Machine-learning estimates, not calculations

Pbam Ru5Si3(110) on I-42d ZnGeAs2(110)
functional: ML-r2SCAN+rVV10
remark: this method failed a lab check: work of separation
work of separation per unit area: 2.6 J/m^2

Im3̄m Fe(110) grown on P4/mmm CoPt(101)
functional: ML-r2SCAN+rVV10
work of separation per unit area: 4.7 J/m^2

Fm3̄m Co(100) grown on Fm3̄m ZrO₂(110)
functional: ML-r2SCAN+rVV10
remark: this method failed a lab check: work of separation
work of separation per unit area: 1.7 J/m^2

Pm-3m LaSn3(110) on Pnma SrNbO3(100)
functional: ML-r2SCAN+rVV10
work of separation per unit area: 1.3 J/m^2

Fd-3m Si(111) on Imma Ca3GeO(121)
functional: ML-r2SCAN+rVV10
work of separation per unit area: 1.9 J/m^2

Fm3̄m Rh(100) grown on P6₃/mcm Nb₅N₆(101̄0)
functional: ML-r2SCAN+rVV10
work of separation per unit area: 4.8 J/m^2

P2₁3 RuSi(110) grown on I4̄2d CuInSe₂(110)
functional: ML-r2SCAN+rVV10
work of separation per unit area: 1.5 J/m^2

Immm V₃B₄(112) grown on P6₃/mmc Ti₃SiC₂(0001)
functional: ML-r2SCAN+rVV10
work of separation per unit area: 5.1 J/m^2